Co2AlSi2(01-11)/Rh2S3(100) interface | ML-r2SCAN+rVV10 (remark: this method failed a lab check) | work of interfacial separation: 1.94 J m⁻²
KNb0.75Sb0.25O3/Sr0.5Ca0.5HfO3 interface grown on NaTaO3(001) | an ML model of a dielectric-dependent hybrid with spin–orbit coupling (remark: this method failed a lab check) | CBM of Sr0.5Ca0.5HfO3 relative to KNb0.75Sb0.25O3: 3.20 eV
Pm-3m RuAl(100) on Pca21 PtGeSe(010) | ML-r2SCAN+rVV10 (remark: this method failed a lab check) | work of interfacial separation: 3.12 J m⁻²
Ga4SiC4 (space group Pnnm, no. 58), (101)-oriented surface | ML-r²SCAN | IP: 4.31 eV
Ga2HgF8 (space group C2, no. 5) | ML-r2SCAN+rVV10 | shear modulus μ: 27.5 GPa
Ti3MoN4 (space group P63/mmc, no. 194), interstitial nitrogen (N_i) diffusion, path: the easiest | ML-r2SCAN on a learned potential's paths | migration energy barrier: 1.70 eV
non-crystalline Ge32S59Se9 | ML-r2SCAN+rVV10 (remark: a learned potential made the glass) | E-modulus: 14.5 GPa
Y2AgLi (space group Cmcm), neutral Y vacancy, Y-rich | ML-r2SCAN+rVV10 | defect formation enthalpy ΔHf: 2.08 eV
Na4TcO5 (space group P-1, no. 2) | ML-r²SCAN | shear modulus μ: 41.9 GPa
Ta6NbPdS (space group P4/nmm, no. 129), (001)-oriented surface | ML-rev-vdW-DF2 | workfunction: 4.22 eV
HfCd2 (space group P6/mmm) | ML-r²SCAN | resistivity ρ at 300 K: 25.0 uOhm cm
BaAgP (space group P213, no. 198), (110)-oriented surface | an ML model of the study of adsorption in HSE06 (starting from r2SCAN's structures) | HSE06 adsorption energy of O: -0.11 eV